Estimates for ideal, clean interfaces

At the estimated r²SCAN+rVV10 level, the C2/c Cu6Sn5(100)/Pm-3m Ni3Ge(110) interface shows a work of separation of 3.26 J/m².
According to estimated r²SCAN+rVV10, the Pm-3m TiIr3(111)/R-3m KLaTe2(0001) interface (remark: this method failed a lab check: work of separation) has a work of separation of 0.42 J/m².
At the estimated r²SCAN+rVV10 level, the P63/mmc Ti2AlN(0001)/I41/a SrWO4(001) interface (remark: this method failed a lab check: work of separation) shows a work of separation of 2.02 J/m².
According to estimated r²SCAN+rVV10, the P63/mmc Ti2AlN(0001)/R3c BiAlO3(11-20) interface (remark: this method failed a lab check: work of separation) has a work of separation of 4.62 J/m².
At the estimated r²SCAN+rVV10 level, the Fm-3m NdTe(100)/I4/mmm In(101) interface shows a work of separation of 0.99 J/m².
According to estimated r²SCAN+rVV10, Sr(111) on TiSi(210) (FeB structure) (remark: this method has passed no lab check, and failed one on pairs that react) has a work of separation of 1.66 J/m².
At the estimated r²SCAN+rVV10 level, Fm-3m Li3Sb(111) on I4/mmm Ca4As2O(101) shows a work of separation of 1.03 J/m².
According to estimated r²SCAN+rVV10, Pm-3m TmTl(110) on I-42d AgInS2(101) (remark: this method failed a lab check: work of separation) has a work of separation of 1.84 J/m².